Predictions of a model fitted to DFT for possibly hypothetical materials (not calculations):

With ML-r2SCAN, we obtain for MgTiPt2Sb2 (I-42d) an ω_LO,max at Γ of 270 1/cm.
With ML-r2SCAN, we obtain for orthorhombic Cu2RhY (#59) an interband imaginary permittivity ε″ at 0.5 eV of 60.
With ML-r2SCAN, we obtain for Ca5In6 (Immm) a reflectance at a wavelength of 650 nm of 64.5 %.
With ML-r²SCAN+rVV10 shifted to the HSE06 gap, we obtain for monoclinic F5Sb (#9) an ideal PCE at 0.5 μm absorber thickness (direct transitions only) of 0.0 %.
With ML-r2SCAN, we obtain for monoclinic AgCu12Ir5 (#12) a mean atomic volume of 12.8 A^3/atom.
Calculations on tetragonal Ga2SrZn2 (#129) with ML-r2SCAN yield a reflectance at a wavelength of 550 nm of 53.2 %.
With ML-r²SCAN+rVV10, we obtain for hexagonal CoPd3Se8 (#193) a reflectance at a wavelength of 450 nm of 55.4 %.
With ML-r2SCAN, we obtain for NaCa3BiO6 (R-3c) (at 300 K) a C_V/V of 2.53 MJ/(m³ K).
With ML-r2SCAN, we obtain for monoclinic AlGa3Rh2Sc2 (#8) a lowest plasmon frequency of 15.5 eV.
Calculations on triclinic H10Mn3N4O2Sb4Te8 (#2) with ML-r²SCAN+rVV10 yield a hole DOS mass m_dh of 2.97 m₀.
Calculations on Al9CoMo2PdPt (Pmma) with ML-r2SCAN yield an E_coh with spin-orbit coupling of 4.55 eV/atom.
With ML-r2SCAN, we obtain for orthorhombic Co3IrV5 (#51) a maximum local moment m_max of 1.50 Bohr magnetons.